According to ML-r2SCAN with HSE06's shift, amorphous 73.9Nb₂O₅·13.9ZrO₂·12.2HfO₂ (remark: a learned potential made the glass; this method failed a lab check) has an estimated Tauc band gap of 4.18 eV. At the ML-r2SCAN with HSE06's shift level, amorphous Pb67Ga32Bi1 oxide (remark: a learned potential made the glass; this method failed a lab check) shows an estimated Tauc band gap of 2.82 eV. According to ML-r2SCAN with HSE06's shift, a-Si₀.₇₆Ge₀.₂₄O₁.₅₀₅N₀.₃₃ (remark: a learned potential made the glass; this method failed a lab check) has an estimated Tauc band gap of 4.91 eV. At the ML-r2SCAN with HSE06's shift level, amorphous 70.1HfO₂·13La₂O₃·16.9ZrO₂ (remark: a learned potential made the glass; this method failed a lab check) shows an estimated Tauc band gap of 5.39 eV. According to ML-r2SCAN with HSE06's shift, a-Al₀.₆₃Hf₀.₃₇O₁.₂₈₉N₀.₂₆₄ (remark: a learned potential made the glass; this method failed a lab check) has an estimated Tauc band gap of 4.56 eV. According to ML-r2SCAN with HSE06's shift, amorphous 72.7SnO₂·21.2B₂O₃·6.1ZrO₂ (remark: a learned potential made the glass; this method failed a lab check) has an estimated Tauc band gap of 3.14 eV. At the ML-r2SCAN with HSE06's shift level, amorphous In63Se37 (remark: a learned potential made the glass; this method failed a lab check) shows an estimated Tauc band gap of 0.47 eV. At the ML-r2SCAN with HSE06's shift level, a-Ge₇Sb₁₁Se₈₂ (remark: a learned potential made the glass; this method failed a lab check) shows an estimated Tauc band gap of 1.42 eV. At the ML-r2SCAN with HSE06's shift level, a-Ge₂₆Sb₆Te₂₉Se₃₉ (remark: a learned potential made the glass; this method failed a lab check) shows an estimated Tauc band gap of 0.99 eV. According to ML-r2SCAN with HSE06's shift, amorphous Si49Ge31Li20 oxide (remark: a learned potential made the glass; this method failed a lab check) has an estimated Tauc band gap of 5.35 eV. According to ML-r2SCAN with HSE06's shift, amorphous Sb27S69Te4 (remark: a learned potential made the glass; this method failed a lab check) has an estimated Tauc band gap of 1.55 eV. According to ML-r2SCAN with HSE06's shift, amorphous 60.5SiO₂·31.4TeO₂·8.1Bi₂O₃ (remark: a learned potential made the glass; this method failed a lab check) has an estimated Tauc band gap of 4.06 eV. According to ML-r2SCAN with HSE06's shift, amorphous Ge48As28Se24 (remark: a learned potential made the glass; this method failed a lab check) has an estimated Tauc band gap of 0.54 eV. At the ML-r2SCAN with HSE06's shift level, amorphous Nb70Al30 oxide (remark: a learned potential made the glass; this method failed a lab check) shows an estimated Tauc band gap of 4.28 eV. According to ML-r2SCAN with HSE06's shift, amorphous Ge15Al85 (remark: a learned potential made the glass; this method failed a lab check) has an estimated Tauc band gap of 1.96 eV. At the ML-r2SCAN with HSE06's shift level, amorphous 65.4ZrO₂·25.8Nb₂O₅·8.8HfO₂ (remark: a learned potential made the glass; this method failed a lab check) shows an estimated Tauc band gap of 4.35 eV. At the ML-r2SCAN with HSE06's shift level, a-Ge₂₅Te₂₉S₄₆ (remark: a learned potential made the glass; this method failed a lab check) shows an estimated Tauc band gap of 1.12 eV. At the ML-r2SCAN with HSE06's shift level, amorphous Zr48Si41P11 oxide (remark: a learned potential made the glass; this method failed a lab check) shows an estimated Tauc band gap of 5.59 eV. According to ML-r2SCAN with HSE06's shift, a-Hf₀.₅₂Zr₀.₂₆Al₀.₂₂O₁.₇₅₂N₀.₀₉₂ (remark: a learned potential made the glass; this method failed a lab check) has an estimated Tauc band gap of 4.60 eV. At the ML-r2SCAN with HSE06's shift level, amorphous 87SiO₂·13Na₂O (remark: a learned potential made the glass; this method failed a lab check) shows an estimated Tauc band gap of 6.45 eV. According to ML-r2SCAN with HSE06's shift, a-Hf₆₆Sn₂₃Se₁₁ (remark: a learned potential made the glass; this method failed a lab check) has an estimated Tauc band gap of 2.43 eV. According to ML-r2SCAN with HSE06's shift, a-La₃₂Ti₁₁Se₅₇ (remark: a learned potential made the glass; this method failed a lab check) has an estimated Tauc band gap of 2.45 eV. According to ML-r2SCAN with HSE06's shift, a-Hf₀.₉₆Ca₀.₀₄O₁.₇₆₁N₀.₁₃₃ (remark: a learned potential made the glass; this method failed a lab check) has an estimated Tauc band gap of 4.54 eV. At the ML-r2SCAN with HSE06's shift level, amorphous 52.7P₂O₅·33.6WO₃·13.7TiO₂ (remark: a learned potential made the glass; this method failed a lab check) shows an estimated Tauc band gap of 4.05 eV. At the ML-r2SCAN with HSE06's shift level, amorphous 46GeO₂·37HfO₂·17WO₃ (remark: a learned potential made the glass; this method failed a lab check) shows an estimated Tauc band gap of 4.47 eV. At the ML-r2SCAN with HSE06's shift level, amorphous 69.9HfO₂·20.8SrO·4.9La₂O₃·4.4Ta₂O₅ (remark: a learned potential made the glass; this method failed a lab check) shows an estimated Tauc band gap of 5.35 eV. At the ML-r2SCAN with HSE06's shift level, a-Ag₃Si₄₉As₄₈ (remark: a learned potential made the glass; this method failed a lab check) shows an estimated Tauc band gap of 1.10 eV. At the ML-r2SCAN with HSE06's shift level, amorphous 91La₂O₃·9Al₂O₃ (remark: a learned potential made the glass; this method failed a lab check) shows an estimated Tauc band gap of 4.98 eV. According to ML-r2SCAN with HSE06's shift, amorphous Hf96La4 oxide (remark: a learned potential made the glass; this method failed a lab check) has an estimated Tauc band gap of 5.48 eV. At the ML-r2SCAN with HSE06's shift level, a-Zr₀.₇₄In₀.₂₆O₀.₄₄₇N₀.₉₄₉ (remark: a learned potential made the glass; this method failed a lab check) shows an estimated Tauc band gap of 2.55 eV. According to ML-r2SCAN with HSE06's shift, a-Zn₄₀Te₂₇Se₃₃ (remark: a learned potential made the glass; this method failed a lab check) has an estimated Tauc band gap of 1.45 eV. At the ML-r2SCAN with HSE06's shift level, amorphous 74.3WO₃·9.3Ga₂O₃·16.4PbO (remark: a learned potential made the glass; this method failed a lab check) shows an estimated Tauc band gap of 4.11 eV.